an ML model of a dielectric-dependent hybrid with spin–orbit coupling gives the β-AlxIn1−xGaO3 (x = 0.5)/β-(AlxGa1−x)2O3 (x = 0.25) heterojunction grown on β-Ga2O3(001) (remark: this method failed a lab check) a valence band offset ΔE_v (positive if lower in β-Al0.5Ga1.5O3) of 0.20 eV. an ML model of a dielectric-dependent hybrid with spin–orbit coupling gives the CaZrxHf1−xO3 (x = 0.5)/SrZrxSn1−xO3 (x = 0.25) heterojunction grown on BaTi0.25Ge0.75O3(001) (remark: this method failed a lab check) a valence band offset ΔE_v (positive if lower in SrZr0.25Sn0.75O3) of 0.32 eV. an ML model of a dielectric-dependent hybrid with spin–orbit coupling gives NaTaO3/KNbO3 on SrTiO3(001) (remark: this method failed a lab check) a valence band offset ΔE_v (positive if lower in KNbO3) of -0.31 eV. an ML model of a dielectric-dependent hybrid with spin–orbit coupling predicts that the KTaxNb1−xO3 (x = 0.5)/PbHfxTi1−xO3 (x = 0.25) heterojunction grown on LaGaO3(001) (remark: this method failed a lab check) has a valence band offset ΔE_v (positive if lower in PbHf0.25Ti0.75O3) of -1.21 eV. an ML model of a dielectric-dependent hybrid with spin–orbit coupling predicts that KTaO3/PbHf0.5Sn0.5O3 on KTaO3(001) (remark: this method failed a lab check) has a valence band offset ΔE_v (positive if lower in PbHf0.5Sn0.5O3) of -0.77 eV. an ML model of a dielectric-dependent hybrid with spin–orbit coupling predicts that the SrSnO3/SrHfO3 heterojunction grown on AgNbO3(001) (remark: this method failed a lab check) has a valence band offset ΔE_v (positive if lower in SrHfO3) of -0.31 eV. an ML model of a dielectric-dependent hybrid with spin–orbit coupling gives the BaxPb1−xSnO3 (x = 0.5)/PbSnO3 heterojunction grown on KNbO3(001) (remark: this method failed a lab check) a valence band offset ΔE_v (positive if lower in PbSnO3) of -0.34 eV. an ML model of a dielectric-dependent hybrid with spin–orbit coupling predicts that the SrxPb1−xSnO3 (x = 0.5)/AgSbO3 heterojunction grown on PbTiO3(001) (remark: this method failed a lab check) has a valence band offset ΔE_v (positive if lower in AgSbO3) of 0.03 eV. an ML model of a dielectric-dependent hybrid with spin–orbit coupling predicts that PbHfO3/LaIn0.25Y0.75O3 on BaZr0.75Sn0.25O3(001) (remark: this method failed a lab check) has a valence band offset ΔE_v (positive if lower in LaIn0.25Y0.75O3) of 0.70 eV. an ML model of a dielectric-dependent hybrid with spin–orbit coupling predicts that the PbZrO3/KTaxNb1−xO3 (x = 0.5) heterojunction grown on SrHfO3(001) (remark: this method failed a lab check) has a valence band offset ΔE_v (positive if lower in KTa0.5Nb0.5O3) of 0.66 eV. an ML model of a dielectric-dependent hybrid with spin–orbit coupling gives the NaTaO3/Sr0.5Ca0.5Sn0.25Ti0.75O3 heterojunction grown on AgTaO3(001) (remark: this method failed a lab check) a valence band offset ΔE_v (positive if lower in Sr0.5Ca0.5Sn0.25Ti0.75O3) of -0.18 eV. an ML model of a dielectric-dependent hybrid with spin–orbit coupling predicts that the β-(AlxGa1−x)2O3 (x = 0.625)/β-(AlxGa1−x)2O3 (x = 0.375) heterojunction grown on β-Ga2O3(010) (remark: this method failed a lab check) has a valence band offset ΔE_v (positive if lower in β-Al0.75Ga1.25O3) of -0.08 eV. an ML model of a dielectric-dependent hybrid with spin–orbit coupling predicts that the β-Al0.25In0.25Ga1.5O3/β-(AlxGa1−x)2O3 (x = 0.625) heterojunction grown on β-Al1.5In0.5O3(010) (remark: this method failed a lab check) has a valence band offset ΔE_v (positive if lower in β-Al1.25Ga0.75O3) of 0.09 eV. an ML model of a dielectric-dependent hybrid with spin–orbit coupling predicts that β-Al0.25Ga1.75O3/β-Ga2O3 on β-Al0.5In0.25Ga1.25O3(001) (remark: this method failed a lab check) has a valence band offset ΔE_v (positive if lower in β-Ga2O3) of 0.00 eV. an ML model of a dielectric-dependent hybrid with spin–orbit coupling predicts that PbZr0.25Ge0.75O3/SrZr0.75Hf0.25O3 on La0.5Y0.5Ga0.25Sc0.75O3(001) (remark: this method failed a lab check) has a valence band offset ΔE_v (positive if lower in SrZr0.75Hf0.25O3) of 1.16 eV. an ML model of a dielectric-dependent hybrid with spin–orbit coupling gives the β-(AlxGa1−x)2O3 (x = 0.75)/β-AlGaO3 heterojunction grown on β-AlIn0.25Ga0.75O3(010) (remark: this method failed a lab check) a valence band offset ΔE_v (positive if lower in β-AlGaO3) of -0.13 eV. an ML model of a dielectric-dependent hybrid with spin–orbit coupling gives β-Al1.5Ga0.5O3/β-AlIn0.5Ga0.5O3 on β-In0.25Ga1.75O3(−201) (remark: this method failed a lab check) a valence band offset ΔE_v (positive if lower in β-AlIn0.5Ga0.5O3) of -0.46 eV. an ML model of a dielectric-dependent hybrid with spin–orbit coupling predicts that the Ca0.5Pb0.5Zr0.5Sn0.5O3/Y0.5Bi0.5Sc0.25In0.75O3 heterojunction grown on Ca0.5Pb0.5HfO3(001) (remark: this method failed a lab check) has a valence band offset ΔE_v (positive if lower in Y0.5Bi0.5Sc0.25In0.75O3) of -0.11 eV. an ML model of a dielectric-dependent hybrid with spin–orbit coupling predicts that the β-AlGaO3/β-AlInxGa1−xO3 (x = 0.5) heterojunction grown on β-Al0.5Ga1.5O3(001) (remark: this method failed a lab check) has a valence band offset ΔE_v (positive if lower in β-AlIn0.5Ga0.5O3) of -0.25 eV. an ML model of a dielectric-dependent hybrid with spin–orbit coupling gives β-Al0.75In0.5Ga0.75O3/β-Al1.5Ga0.5O3 on β-Al1.25In0.25Ga0.5O3(010) (remark: this method failed a lab check) a valence band offset ΔE_v (positive if lower in β-Al1.5Ga0.5O3) of 0.24 eV. an ML model of a dielectric-dependent hybrid with spin–orbit coupling gives KTaO3/Ba0.5Pb0.5TiO3 on SrZrO3(001) (remark: this method failed a lab check) a valence band offset ΔE_v (positive if lower in Ba0.5Pb0.5TiO3) of -0.58 eV. an ML model of a dielectric-dependent hybrid with spin–orbit coupling predicts that the BaHfxSn1−xO3 (x = 0.25)/BaSnO3 heterojunction grown on BaZr0.75Sn0.25O3(001) (remark: this method failed a lab check) has a valence band offset ΔE_v (positive if lower in BaSnO3) of -0.01 eV. an ML model of a dielectric-dependent hybrid with spin–orbit coupling gives the KNbxSb1−xO3 (x = 0.75)/SrZrxHf1−xO3 (x = 0.5) heterojunction grown on AgNbO3(001) (remark: this method failed a lab check) a valence band offset ΔE_v (positive if lower in SrZr0.5Hf0.5O3) of 0.06 eV. an ML model of a dielectric-dependent hybrid with spin–orbit coupling predicts that β-Al0.75Ga1.25O3/β-Al1.5In0.5O3 on β-AlLuS3(010) (remark: this method failed a lab check) has a valence band offset ΔE_v (positive if lower in β-Al1.5In0.5O3) of 0.21 eV.